ML-r2SCAN meta-GGA gives Va_Gd^{0} in triclinic La3Gd3VGa9O25 (#1) (μ_Gd at the Gd-rich limit) a defect formation energy of 13.5 eV.
ML-r2SCAN meta-GGA predicts that Va_O^{0} in monoclinic Mo2Pb4W4O15 (#3) (μ_O at the O-rich limit) has a defect formation energy of 4.6 eV.
ML-r2SCAN meta-GGA gives Va_Fe^{0} in orthorhombic Fe2Sc4O9 (#55) (μ_Fe at the Fe-rich limit) a defect formation energy of 7.0 eV.
ML-r2SCAN+rVV10 gives Va_Te^{0} in rhombohedral K4Er3BiTe8 (#166) (μ_Te at the Te-rich limit) a defect formation energy of 3.2 eV.
ML-r2SCAN meta-GGA gives Va_Be^{0} in rhombohedral YBeAsO (#166) (μ_Be at the Be-rich limit) a defect formation energy of 1.4 eV.
ML-r2SCAN meta-GGA predicts that Va_C^{0} in rhombohedral Li2CN2 (#148) (μ_C at the C-rich limit) has a defect formation energy of 3.4 eV.
ML-r2SCAN meta-GGA gives Va_Co^{0} in orthorhombic Zr2CoSi (#26) (μ_Co at the Co-rich limit) a defect formation energy of 1.4 eV.
ML-r2SCAN meta-GGA predicts that a neutral Np vacancy in Rb3Y3NpS8 (R-3m) (Np-rich) has a defect formation energy of 8.1 eV.